Learned estimates of DFT results for possibly hypothetical materials.

ML-r2SCAN+rVV10 gives bilayer SnSb$_2$Te$_4$ (remark: this method failed a lab check) a work of separation of 0.326 J m⁻².

ML-r2SCAN+rVV10 gives the cubic NdSe(100)/hexagonal Ru(0001) interface, lattice match 3 (remark: this method failed a lab check) a work of separation of 2.37 J m⁻².

ML-r2SCAN+rVV10 predicts that Na2PdS2 (Cmc21) (at 300 K) has a k$_L$ (no isotope scattering) of 2.77 W m⁻¹ K⁻¹.

ML-r2SCAN+rVV10 gives a (0 0 1) slab of N$_{14}$H$_{24}$ (C2/m, monoclinic) an IP of 4.00 eV.

ML-DFT (r2SCAN) predicts that YRh(BO$_3$)$_2$ (P-3, trigonal) (at 300 K) has a k$_L$ (no isotope scattering) of 13.0 W m⁻¹ K⁻¹.

ML-r2SCAN+rVV10 with HSE06 band edges gives the cubic InP(110)/β-KBiS$_2$(11-20) heterojunction a VBO (InP relative to KBiS$_2$) of 0.86 eV.

ML-DFT (r2SCAN) predicts that a (1 0 1) slab of CsNa$_2$VO$_4$ (I-42m, tetragonal) has an IP of 4.50 eV.

ML-hybrid DFT (HSE06) gives Ca$_2$NbN$_3$ (Cmce, orthorhombic) a predicted electronic band gap of 2.92 eV.

ML-r2SCAN+rVV10 gives MgIn$_4$P$_4$Te (Imm2, orthorhombic) an isotopically pure average lattice thermal conductivity at room temperature (r2SCAN, BTE) of 12.8 W m⁻¹ K⁻¹.

an ML model of a dielectric-dependent hybrid+SOC gives the junction between NaSbO$_3$ and Ag$_{0.5}$K$_{0.5}$TaO$_3$, (001) orientation, at the in-plane lattice constant of K$_{0.5}$Ag$_{0.5}$Ta$_{0.75}$Sb$_{0.25}$O$_3$ (remark: this method failed a lab check) a CBO (K$_{0.5}$Ag$_{0.5}$TaO$_3$ relative to NaSbO$_3$) of 1.35 eV.

ML-r2SCAN+rVV10 gives a (1 0 0) slab of LiBiGeTe$_4$ (P4/nbm, tetragonal) an IP of 5.25 eV.

ML-hybrid DFT (HSE06) predicts that SrGa$_4$AsS$_8$ (R-3m, rhombohedral) has a predicted electronic band gap of 0.06 eV.

ML-DD-r2SCANH predicts that lanthanum metaborate (LaB$_3$O$_6$) (P2, monoclinic) has a predicted electronic band gap of 9.20 eV.

ML-r2SCAN+rVV10 with HSE06 band edges predicts that a fcc Au(110)/trigonal La$_2$O$_3$(0001) Schottky contact (remark: this method failed a lab check) has an n-SBH of 2.95 eV.

ML-r2SCAN+U predicts that NiPdWO6 (P42nm) has a hole effective mass m$_p$* of 4.0 m_e.

ML-DD-RSH-CAM predicts that interstitial hafnium (Hf$_{i}$) in Hf$_3$ZrO$_8$ (I-42m, tetragonal) (remark: further charges may be stable) has a (+/0) thermodynamic transition level above the valence band edge of 5.46 eV.

ML-DD-RSH-CAM gives an indium-on-scandium antisite (InSc) in ScInTe$_3$ (Cmc2$_1$, orthorhombic) (remark: further charges may be stable) a (0/−) thermodynamic transition level above the valence band edge of 1.21 eV.

ML-DFT (r2SCAN) gives SiAl on amorphous HfO2 (remark: a learned potential made the glass) an unrelaxed W$_{sep}$ of 2.41 J m⁻².

ML-r2SCAN+rVV10 gives Ag18Bi5RhO18 (P1) a predicted electronic band gap of 0.83 eV.

ML-DFT (r2SCAN) predicts that hafnium silicon aluminum oxynitride glass (Hf$_{0.45}$Si$_{0.29}$Al$_{0.26}$O$_{0.766}$N$_{0.736}$) (remark: a learned potential made the glass) has an ε$_s$ of 14.9.

ML-r2SCAN and r2SCAN+rVV10 predicts that K$_4$Ge$_2$Pb$_2$ICl$_{12}$ (R3, rhombohedral) has an electronic dielectric constant of 3.68.

ML-r2SCAN+U predicts that WK$_2$Br$_4$F$_2$ (C2/m) has an elastic shear modulus of 6.5 GPa.

ML-DFT (PBEsol) gives Nb$_7$As$_2$S$_{14}$ (P2$_1$, monoclinic) an elastic shear modulus of 35.3 GPa.

ML-r2SCAN with HSE06 band edges predicts that lanthanum-site fluorine (FLa) in lanthanum oxyselenide (La$_2$O$_2$Se) (P-3m1, trigonal) (remark: further charges may be stable) has a (0/−) thermodynamic transition level above the valence band edge of 0.95 eV.

ML-r2SCAN+U gives K$_3$Ni$_2$IO$_9$ (P6$_3$/mmc, hexagonal) a ΔH$_f$ of -1.10 eV atom⁻¹.

ML-r2SCAN+D4 predicts that a (1 0 0) slab of SiSeS (P-1, triclinic) has an IP of 6.32 eV.

ML-r2SCAN+U gives a (0 1 0) slab of nickelous nitrate (Ni(NO$_3$)$_2$) (Cmc2$_1$, orthorhombic) an IP of 7.73 eV.

ML-DFT (r2SCAN) gives LiDy$_2$Rh (Fm-3m, cubic) an unscreened plasma frequency ω$_p$ from the r²SCAN functional of 4.51 eV.

ML-RPBE predicts that a (1 1 0) slab of beryllium monosulfide (BeS) (F-43m, cubic) has a RPBE adsorption energy of H of 1.77 eV.

ML-r2SCAN+rVV10 with HSE06 band edges predicts that R-3c Ga2O3(01-12) on Pca21 Bi2MoO6(120) has a VBO (Ga$_2$O$_3$ relative to Bi$_2$MoO$_6$) of -0.70 eV.

ML-DFT (r2SCAN) gives amorphous SiO2/HfO2 with an oxide layer of Zr (remark: a learned potential made the glass; this method failed a lab check; the HfO2 is largely crystalline) a V$_t$ shift of -0.091 V.

ML-r2SCAN+rVV10 with HSE06 band edges predicts that a ZrN(100) contact to TiS$_3$ monolayer (remark: this method failed a lab check) has an n-SBH of 0.11 eV.